## SmPdIn in P6̄2m, No. 189
ML-r2SCAN results
elastic constant C12: 71 GPa

## Zr5S2Br in C2/c
ML-r2SCAN results
elastic constant C12: 77 GPa